# ML estimates for possibly hypothetical materials (not first-principles results)

[ML-r²SCAN+rVV10] Ca₆CdGe₂Sb₄ (Pmmn), 300 K: volumetric heat capacity at constant volume = 1.40 MJ/(m³ K)
[ML-r²SCAN+rVV10] Sr₂BaMgSe₄ (P2/m), 300 K: volumetric heat capacity at constant volume = 1.37 MJ/(m³ K)
[ML-r²SCAN+rVV10] Na₆SeS₅ (P321), 300 K: volumetric heat capacity at constant volume = 1.75 MJ/(m³ K)
[ML-DFT-r2SCAN] AuFeO₂ (I4̄), 300 K: volumetric heat capacity at constant volume = 2.09 MJ/(m³ K)
[ML-DFT-r2SCAN] Zn₂SnSiAs₄ (I4̄), 300 K: volumetric heat capacity at constant volume = 1.64 MJ/(m³ K)
[ML-r²SCAN+U] Sr₄CoAsO₈ (Cmmm), 300 K: volumetric heat capacity at constant volume = 2.56 MJ/(m³ K)
[ML-DFT-r2SCAN] K6UO6 (R-3m), at 300 K: volumetric heat capacity at constant volume = 1.90 MJ/(m³ K)
[ML-DFT-r2SCAN] SrInH₅ (Pnma), 300 K: volumetric heat capacity at constant volume = 1.64 MJ/(m³ K)
[ML-r²SCAN+U+rVV10] CoLa₂O₆ (C2/m), 300 K: volumetric heat capacity at constant volume = 2.61 MJ/(m³ K)
[ML-r²SCAN+U] GeB₄O₇ (P2₁/m), 300 K: volumetric heat capacity at constant volume = 2.53 MJ/(m³ K)
[ML-DFT-r2SCAN] LiSrPO4 (P61), at 300 K: volumetric heat capacity at constant volume = 2.22 MJ/(m³ K)
[ML-DFT-r2SCAN] RbAgHfO₂S (P1), 300 K: volumetric heat capacity at constant volume = 1.80 MJ/(m³ K)
[ML-DFT-r2SCAN] PtGaNbO₆ (P4₂nm), 300 K: volumetric heat capacity at constant volume = 2.82 MJ/(m³ K)
[ML-DFT-r2SCAN] SrB₂C₂ (I4/mcm), 300 K: volumetric heat capacity at constant volume = 1.95 MJ/(m³ K)
[ML-DFT-r2SCAN] Cs₁₂Hf₃Cr₂WO₂₀ (I4₁/amd), 300 K: volumetric heat capacity at constant volume = 1.61 MJ/(m³ K)
[ML-DFT-r2SCAN] BaSrAsF (P-4m2), at 300 K: volumetric heat capacity at constant volume = 1.33 MJ/(m³ K)
[ML-r²SCAN+rVV10] Cs₂Cu₂PaTe₄ (C2/m), 300 K: volumetric heat capacity at constant volume = 1.23 MJ/(m³ K)
[ML-DFT-r2SCAN] BaCdMnS₃ (Cmcm), 300 K: volumetric heat capacity at constant volume = 1.62 MJ/(m³ K)
[ML-r²SCAN+rVV10] LiAgGa₂Se₄ (I4̄), 300 K: volumetric heat capacity at constant volume = 1.62 MJ/(m³ K)
[ML-r²SCAN+rVV10] Lu16TeSe7S16 (Pbcn), at 300 K: volumetric heat capacity at constant volume = 1.60 MJ/(m³ K)
[ML-DFT-r2SCAN] K₂LiVO₄ (Cmc2₁), 300 K: volumetric heat capacity at constant volume = 2.07 MJ/(m³ K)
[ML-DFT-r2SCAN] Sr₆Mg₂Ge₃N₉ (Pnna), 300 K: volumetric heat capacity at constant volume = 2.07 MJ/(m³ K)
[ML-r²SCAN+U] LaFeCoBiO6 (P1), at 300 K: volumetric heat capacity at constant volume = 2.82 MJ/(m³ K)
[ML-r²SCAN+U] CsAlF₆ (R3̄), 300 K: volumetric heat capacity at constant volume = 2.13 MJ/(m³ K)